{"formula": "Mg3Zn4Sr2As", "sg": "P-4m2", "xc": "ML-r²SCAN", "reflectance (λ = 450 nm) [%]": 54}
{"formula": "Y10Zr7Zn14In21Au4", "sg": "F-43m", "xc": "ML-r²SCAN", "reflectance (λ = 450 nm) [%]": 55}
{"formula": "Pd2Au3Al2", "sg": "C2/m", "xc": "ML-r²SCAN", "reflectance (λ = 450 nm) [%]": 48}
{"formula": "InRhTb4", "sg": "F-43m", "xc": "ML-r²SCAN", "reflectance (λ = 450 nm) [%]": 53}
{"formula": "Al2Zr4CN", "sg": "P-3m1", "xc": "ML-r²SCAN", "reflectance (λ = 450 nm) [%]": 48}
{"formula": "V2IrTe6", "sg": "C2/m", "xc": "ML-r²SCAN", "reflectance (λ = 450 nm) [%]": 44}
{"formula": "BiInPd", "sg": "F-43m", "xc": "ML-r²SCAN", "reflectance (λ = 450 nm) [%]": 63}
{"formula": "GaSc3V4", "sg": "Pmma", "xc": "ML-r²SCAN", "reflectance (λ = 450 nm) [%]": 49}
{"formula": "In3Cu2Sr3", "sg": "C2/m", "xc": "ML-r²SCAN", "reflectance (λ = 450 nm) [%]": 51}
{"formula": "ZrNi2Rh", "sg": "Pmmn", "xc": "ML-r²SCAN", "reflectance (λ = 450 nm) [%]": 57}
{"formula": "ZnCuRh2", "sg": "Fm-3m", "xc": "ML-r²SCAN", "reflectance (λ = 450 nm) [%]": 56}
{"formula": "ZrBPt", "sg": "P-3m1", "xc": "ML-r²SCAN", "reflectance (λ = 450 nm) [%]": 48}
{"formula": "AuAgFePt", "sg": "P4mm", "xc": "ML-r²SCAN", "reflectance (λ = 450 nm) [%]": 58}
{"formula": "LaLi2ZrSb2", "sg": "I4mm", "xc": "ML-r²SCAN", "reflectance (λ = 450 nm) [%]": 38}
{"formula": "Rh2PdZn5Mg10", "sg": "R3m", "xc": "ML-r²SCAN", "reflectance (λ = 450 nm) [%]": 63}
{"formula": "In3RhAl3Ge2", "sg": "P-62m", "xc": "ML-r²SCAN", "reflectance (λ = 450 nm) [%]": 67}
{"formula": "IrSc6As2", "sg": "P-62m", "xc": "ML-r²SCAN", "reflectance (λ = 450 nm) [%]": 35}
{"formula": "ReB4Pd3RuPt3", "sg": "Pmmm", "xc": "ML-r²SCAN", "reflectance (λ = 450 nm) [%]": 53}
{"formula": "Pt2Zn3Sr", "sg": "Cmcm", "xc": "ML-r²SCAN", "reflectance (λ = 450 nm) [%]": 49}
{"formula": "AlSc2Fe", "sg": "P63/mmc", "xc": "ML-r²SCAN", "reflectance (λ = 450 nm) [%]": 49}
{"formula": "AlRuMg2", "sg": "Pmm2", "xc": "ML-r²SCAN", "reflectance (λ = 450 nm) [%]": 48}
{"formula": "GaFeB", "sg": "P2/c", "xc": "ML-r²SCAN", "reflectance (λ = 450 nm) [%]": 48}
{"formula": "ThAu2ZnAl", "sg": "R-3m", "xc": "ML-r²SCAN", "reflectance (λ = 450 nm) [%]": 51}
{"formula": "ScMn3Ti4", "sg": "R-3m", "xc": "ML-r²SCAN", "reflectance (λ = 450 nm) [%]": 49}
{"formula": "MnBe3", "sg": "P63/mmc", "xc": "ML-r²SCAN", "reflectance (λ = 450 nm) [%]": 47}
{"formula": "InMg2P", "sg": "P21/m", "xc": "ML-r²SCAN", "reflectance (λ = 450 nm) [%]": 48}
{"formula": "Pt6Pd3Zn4Li2", "sg": "R-3m", "xc": "ML-r²SCAN", "reflectance (λ = 450 nm) [%]": 57}
{"formula": "PdNi2Mn3Ta6", "sg": "P-3m1", "xc": "ML-r²SCAN", "reflectance (λ = 450 nm) [%]": 55}
{"formula": "ZnCo2Ti3", "sg": "P4/mmm", "xc": "ML-r²SCAN", "reflectance (λ = 450 nm) [%]": 52}
{"formula": "AuPd8Y3", "sg": "R3m", "xc": "ML-r²SCAN", "reflectance (λ = 450 nm) [%]": 56}
{"formula": "Pd2GaIn9Mg3", "sg": "Pmmn", "xc": "ML-r²SCAN", "reflectance (λ = 450 nm) [%]": 79}
{"formula": "Pt2Mg3Ca2", "sg": "C2/m", "xc": "ML-r²SCAN", "reflectance (λ = 450 nm) [%]": 51}